{"formula": "cubic NaBr(100) grown on trigonal B2O3(01-11)", "xc": "ML-r2SCAN+rVV10 with HSE06 band edges", "VBO (NaBr − B2O3) [eV]": 2.61}
{"formula": "cubic GeTe(100) grown on tetragonal Cu2HgSiTe4(001)", "xc": "ML-r2SCAN+rVV10 with HSE06 band edges", "VBO (GeTe − Cu2HgSiTe4) [eV]": 0.37}
{"formula": "tetragonal TeO2(100) grown on cubic Sc2O3(100)", "xc": "ML-r2SCAN+rVV10 with HSE06 band edges", "VBO (TeO2 − Sc2O3) [eV]": 0.83}
{"formula": "cubic BaF2(110) grown on orthorhombic Al4CO4(110)", "xc": "ML-r2SCAN+rVV10 with HSE06 band edges", "VBO (BaF2 − Al4CO4) [eV]": -3.22}
{"formula": "P-3m1 BaMg2Sb2(0001) on P-3m1 Ge2Sb2Te5(0001)", "xc": "ML-r2SCAN+rVV10 with HSE06 band edges", "VBO (BaMg2Sb2 − Ge2Sb2Te5) [eV]": 0.37}
{"formula": "wurtzite-derived Mg2PN3(100) grown on cubic RbCaF3(110)", "xc": "ML-r2SCAN+rVV10 with HSE06 band edges", "VBO (Mg2PN3 − RbCaF3) [eV]": 5.13}
{"formula": "rock-salt NaI(110) grown on SiC(110) [F-43m]", "xc": "ML-r2SCAN+rVV10 with HSE06 band edges", "VBO (NaI − SiC) [eV]": -0.89}
{"formula": "P213 ZrOS(110) on P63/mmc MoTe2(0001)", "xc": "ML-r2SCAN+rVV10 with HSE06 band edges", "VBO (ZrOS − MoTe2) [eV]": -1.63}
{"formula": "rhombohedral B(11-20) grown on cubic CoAl2O4(110)", "xc": "ML-r2SCAN+rVV10 with HSE06 band edges", "VBO (B − CoAl2O4) [eV]": 2.82}
{"formula": "chalcopyrite MgGeAs2(110) grown on tetragonal BaTiO3(210)", "xc": "ML-r2SCAN+rVV10 with HSE06 band edges", "VBO (MgGeAs2 − BaTiO3) [eV]": 2.89}
{"formula": "P-3m1 SrZn2P2(0001) on P42/mmc PtS(100)", "xc": "ML-r2SCAN+rVV10 with HSE06 band edges", "VBO (SrZn2P2 − PtS) [eV]": 0.04}
{"formula": "chalcopyrite-type CuPN2(100) grown on hexagonal ZnO(10-10)", "xc": "ML-r2SCAN+rVV10 with HSE06 band edges", "VBO (CuPN2 − ZnO) [eV]": 1.27}
{"formula": "cubic Ar(100) grown on cubic ZnSe(100)", "xc": "ML-r2SCAN+rVV10 with HSE06 band edges", "VBO (Ar − ZnSe) [eV]": -5.55}
{"formula": "rhombohedral Ba2PCl(0001) grown on hexagonal BaAgSb(0001), fit 2", "xc": "ML-r2SCAN+rVV10 with HSE06 band edges", "VBO (Ba2PCl − BaAgSb) [eV]": -1.87}
{"formula": "tetragonal ZrO2(001) grown on rhombohedral La4Ti3O12(01-12)", "xc": "ML-r2SCAN+rVV10 with HSE06 band edges", "VBO (ZrO2 − La4Ti3O12) [eV]": -0.75}
{"formula": "rhombohedral ZnGeO3(0001) grown on trigonal SiO2(01-11)", "xc": "ML-r2SCAN+rVV10 with HSE06 band edges", "VBO (ZnGeO3 − SiO2) [eV]": 0.77}
{"formula": "cubic InAs(111)A grown on cubic CeO2(111)", "xc": "ML-r2SCAN+rVV10 with HSE06 band edges", "VBO (InAs − CeO2) [eV]": 2.51}
{"formula": "Fm-3m KCl(100) on I4/mmm Ca4Sb2O(001)", "xc": "ML-r2SCAN+rVV10 with HSE06 band edges", "VBO (KCl − Ca4Sb2O) [eV]": -4.72}
{"formula": "hexagonal MoSe2(0001) grown on antiperovskite Na3OCl(100)", "xc": "ML-r2SCAN+rVV10 with HSE06 band edges", "VBO (MoSe2 − Na3OCl) [eV]": 0.38}
{"formula": "rhombohedral NaInS2(10-14) grown on hexagonal BaAgSb(10-10)", "xc": "ML-r2SCAN+rVV10 with HSE06 band edges", "VBO (NaInS2 − BaAgSb) [eV]": -2.73}
{"formula": "cubic Sc4C3(110) grown on rhombohedral RbYS2(10-14)", "xc": "ML-r2SCAN+rVV10 with HSE06 band edges", "VBO (Sc4C3 − RbYS2) [eV]": 2.83}
{"formula": "tetragonal Si3Ge(112) [diamond structure (110)] grown on tetragonal ScPO4(100)", "xc": "ML-r2SCAN+rVV10 with HSE06 band edges", "VBO (Si3Ge − ScPO4) [eV]": 4.64}
{"formula": "tetragonal BaTe2(112) grown on cubic Bi4Si3O12(110)", "xc": "ML-r2SCAN+rVV10 with HSE06 band edges", "VBO (BaTe2 − Bi4Si3O12) [eV]": 2.92}
{"formula": "monoclinic Te2O5(10-1) grown on tetragonal Ga2AsP(100) [zincblende (110)]", "xc": "ML-r2SCAN+rVV10 with HSE06 band edges", "VBO (Te2O5 − Ga2AsP) [eV]": -2.50}
{"formula": "antifluorite K2Te(111) grown on rhombohedral Bi2GeTe4(0001)", "xc": "ML-r2SCAN+rVV10 with HSE06 band edges", "VBO (K2Te − Bi2GeTe4) [eV]": 0.38}
{"formula": "cubic AlP(110) grown on orthorhombic InI(010)", "xc": "ML-r2SCAN+rVV10 with HSE06 band edges", "VBO (AlP − InI) [eV]": -0.76}
{"formula": "Imma Ca3GeO(001) on Pm-3m BaSnO3(100)", "xc": "ML-r2SCAN+rVV10 with HSE06 band edges", "VBO (Ca3GeO − BaSnO3) [eV]": 3.78}
{"formula": "cubic Y2O3(110) grown on rhombohedral CsICl2(12-32)", "xc": "ML-r2SCAN+rVV10 with HSE06 band edges", "VBO (Y2O3 − CsICl2) [eV]": 0.23}
{"formula": "rhombohedral BaTiO3(11-20) grown on hexagonal WSe2(0001), fit 2", "xc": "ML-r2SCAN+rVV10 with HSE06 band edges", "VBO (BaTiO3 − WSe2) [eV]": -2.06}
{"formula": "GaSe(0001) [P63/mmc] grown on cubic GaAs(110)", "xc": "ML-r2SCAN+rVV10 with HSE06 band edges", "VBO (GaSe − GaAs) [eV]": -0.31}
{"formula": "tetragonal SnO2(101) grown on tetragonal ZnSnAs2(100)", "xc": "ML-r2SCAN+rVV10 with HSE06 band edges", "VBO (SnO2 − ZnSnAs2) [eV]": -2.81}
{"formula": "monoclinic HfSe3(101) grown on zircon-type TaBO4(110)", "xc": "ML-r2SCAN+rVV10 with HSE06 band edges", "VBO (HfSe3 − TaBO4) [eV]": 4.14}